Machine-learning estimates, not calculations

ML-estimated HSE06 hybrid DFT gives Zr on C's site next to interstitial Mn in C (Fd-3m) a binding energy of the complex ((Zr_{C}–Mn_{i})⁻¹ from Zr_{C}⁰ + Mn_{i}⁻¹, energy cost of separating the pair) of 1.66 eV.
estimated HSE06 hybrid DFT predicts that Be on Zn's site next to Hf on In's site in InGaZnO4 (P2/m) (an ordered alloy) (remark: shallow levels aren't counted) has a transition level ε(+1/+2) measured from the VBM of 0.05 eV.
estimated HSE06 hybrid DFT predicts that the Te_{O}–H_{i} center in rutile stannic oxide has a binding energy of the complex (neutral defects, energy cost of separating the pair) of 0.27 eV.
surrogate HSE06 hybrid DFT gives the B_{Hf}–W_{Hf} center in m-hafnium dioxide (remark: shallow levels aren't counted) a transition level ε(−3/−2) measured from the VBM of 5.25 eV.
estimated HSE06 hybrid DFT predicts that iron in an interstitial position complexed with vanadium in an interstitial position in GaN (gallium(III) nitride) (remark: shallow levels aren't counted) has a transition level ε(+1/+2) measured from the VBM of 2.14 eV.
estimated HSE06 hybrid DFT predicts that the Fe_{Al}–Fe_{Al} center in rhombohedral perovskite lanthanum aluminum oxide has a binding energy of the complex ((Fe_{Al}–Fe_{Al})⁻¹ from Fe_{Al}⁻¹ + Fe_{Al}⁰, energy cost of separating the pair) of 0.17 eV.
ML-estimated HSE06 hybrid DFT predicts that Si on O's site next to Ti on Ga's site in beta-Ga2O3 (C2/m) has a binding energy of the complex ((Si_{O}–Ti_{Ga})⁺¹ from Si_{O}⁰ + Ti_{Ga}⁺¹, energy cost of separating the pair) of 0.17 eV.
estimated HSE06 hybrid DFT predicts that the S_{C}–W_{Si} center in 4H-silicon carbide (remark: shallow levels aren't counted) has a transition level ε(−1/0) measured from the VBM of 3.11 eV.
ML-estimated HSE06 hybrid DFT predicts that the Ti_{Al}–Cr_{i} center in AlAs (aluminum arsenide) has a binding energy of the complex ((Ti_{Al}–Cr_{i})⁰ from Ti_{Al}⁰ + Cr_{i}⁰, energy cost of separating the pair) of 0.58 eV.
ML-r2SCAN meta-GGA predicts that migration of the titanium interstitial in tetragonal zirconium oxide (P42/nmc) (triply positive) has a migration barrier of 2.01 eV.
ML-estimated HSE06 hybrid DFT predicts that the F_{O}–P_{Sn} center in tetragonal stannous oxide has a binding energy of the complex (neutral defects, energy cost of separating the pair) of 0.74 eV.
surrogate HSE06 hybrid DFT predicts that the V_{O}–Li_{i} center in tetragonal germanium oxide has a binding energy of the complex (neutral defects, energy cost of separating the pair) of 0.69 eV.
ML-estimated r2SCAN meta-GGA gives migration of the aluminum interstitial in Si (silicon) (triply positive) a migration barrier of 1.09 eV.
surrogate HSE06 hybrid DFT gives the La_{Ga}–Sn_{Ga} center in GaAs (gallium(III) arsenide) a binding energy of the complex ((La_{Ga}–Sn_{Ga})⁺¹ from La_{Ga}⁰ + Sn_{Ga}⁺¹, energy cost of separating the pair) of -0.01 eV.
ML-estimated r2SCAN meta-GGA gives migration of the beryllium interstitial in cuprite dicopper oxide (Pn-3m) (doubly positive) a migration barrier of 0.67 eV.
ML-predicted HSE06 hybrid DFT predicts that the Ga_{Mg}–Cl_{i} center in MgO (magnesia) has a binding energy of the complex ((Ga_{Mg}–Cl_{i})⁺² from Ga_{Mg}⁺¹ + Cl_{i}⁺¹, energy cost of separating the pair) of -0.29 eV.
ML-estimated HSE06 hybrid DFT predicts that Mg on Ti's site next to S on O's site in anatase TiO2 (I41/amd) has a binding energy of the complex (Fermi level at the host's own trapped hole's level, energy cost of separating the pair) of 0.83 eV.
estimated HSE06 hybrid DFT gives the Hf_{Si}–Fe_{i} center in α-quartz silicon dioxide (P3221) (remark: shallow levels aren't counted) a transition level ε(+1/+2) measured from the VBM of 1.52 eV.
ML-estimated HSE06 hybrid DFT gives the Te_{N}–V_{O} center in Si2N2O (disilicon dinitride oxide) (Cmc21) a binding energy of the complex ((Te_{N}–V_{O})⁰ from Te_{N}⁰ + V_{O}⁰, energy cost of separating the pair) of 1.69 eV.
ML-predicted HSE06 hybrid DFT predicts that the Fe_{Sr}–Sc_{Ti} center in tetragonal strontium titanium oxide (I4/mcm) (remark: shallow levels aren't counted) has a transition level ε(+1/+2) measured from the VBM of 0.31 eV.
ML-estimated HSE06 hybrid DFT gives the Ag_{Ge}–H_{i} center in Ge (germanium) a binding energy of the complex ((Ag_{Ge}–H_{i})⁻¹ from Ag_{Ge}⁻² + H_{i}⁺¹, energy cost of separating the pair) of 1.24 eV.
ML-HSE06 hybrid DFT predicts that Ca on In's site next to interstitial F in bixbyite In2O3 (Ia-3) has a binding energy of the complex ((Ca_{In}–F_{i})⁰ from Ca_{In}⁰ + F_{i}⁰, energy cost of separating the pair) of 0.84 eV.
ML-r2SCAN meta-GGA predicts that migration of the S_{F}–V_{F} pair in orthorhombic yttrium trifluoride (Pnma) (doubly negative) has a migration barrier of 1.83 eV.
ML-estimated HSE06 hybrid DFT gives gallium-site zinc complexed with vanadium in an interstitial position in GaP (gallium(III) phosphide) a binding energy of the complex ((Zn_{Ga}–vanadium_{i})⁰ from Zn_{Ga}⁻¹ + vanadium_{i}⁺¹, energy cost of separating the pair) of 0.65 eV.
ML-predicted HSE06 hybrid DFT predicts that Ca on La's site next to P on La's site in hexagonal La2O3 (P-3m1) has a binding energy of the complex ((Ca_{La}–P_{La})⁻¹ from Ca_{La}⁻¹ + P_{La}⁰, energy cost of separating the pair) of 0.23 eV.
ML-estimated HSE06 hybrid DFT predicts that the C_{Ge}–La_{Si} center in zinc-blende SiGe (F-43m) (modeled as an ordered alloy) (remark: shallow levels aren't counted) has a transition level ε(0/+1) measured from the VBM of 0.16 eV.
estimated HSE06 hybrid DFT predicts that the Ga_{O}–Re_{Be} center in bromellite (beryllia) (remark: shallow levels aren't counted) has a transition level ε(−1/0) measured down from the CBM of 3.62 eV.
ML-estimated r2SCAN meta-GGA predicts that migration of the Mn_{Si}–V_{Si} pair in orthorhombic nickel monosilicide (Pnma) has a migration barrier of 1.75 eV.
surrogate HSE06 hybrid DFT gives Al on N's site next to As on N's site in wurtzite AlN (P63mc) (remark: shallow levels aren't counted) a transition level ε(−2/−1) measured from the VBM of 4.8 eV.
ML-estimated HSE06 hybrid DFT gives the In_{Zn}–Ni_{i} center in ZnSe (zinc(II) selenide) a binding energy of the complex (Fermi level at the valence band maximum, energy cost of separating the pair) of -0.85 eV.
ML-HSE06 hybrid DFT gives the B_{Al}–Ni_{Al} center in theta-aluminium oxide (remark: shallow levels aren't counted) a transition level ε(+1/+2) measured down from the CBM of 6.42 eV.
ML-estimated HSE06 hybrid DFT predicts that the Ga_{Si}–S_{O} center in zircon-type ZrSiO4 has a binding energy of the complex ((Ga_{Si}–S_{O})⁺⁵ from Ga_{Si}⁺¹ + S_{O}⁺⁴, energy cost of separating the pair) of 3.05 eV.